1. a-Ge₁₅Sb₂₅Se₆₀ (at.%): an ML model of a learned potential density 4.77 g/cm³
2. amorphous Si86La14 oxide: an ML model of a learned potential density 2.75 g/cm³
3. a-(Al₂O₃)₀.₃₇₇(La₂O₃)₀.₃₁₆(SiO₂)₀.₂₄₆(Ta₂O₅)₀.₀₆₁: an ML model of a learned potential density 4.70 g/cm³
4. a-(SiO₂)₀.₃₉₅(TiO₂)₀.₃₃₁(Al₂O₃)₀.₁₄(Y₂O₃)₀.₁₃₄: an ML model of a learned potential density 3.52 g/cm³
5. a-SiO₂–La₂O₃–Sc₂O₃–Al₂O₃ (88.9 mol% SiO₂, 4.4 mol% La₂O₃, 3.9 mol% Sc₂O₃, 2.8 mol% Al₂O₃): an ML model of a learned potential density 2.61 g/cm³
6. amorphous Ge15P13Si22Se50: an ML model of a learned potential density 3.56 g/cm³
7. a-Ge₂₈Si₂₂Se₅₀ (at.%): an ML model of a learned potential density 3.85 g/cm³
8. a-Ge₂₉Si₁₆As₁₂S₄₃ (at.%): an ML model of a learned potential density 2.98 g/cm³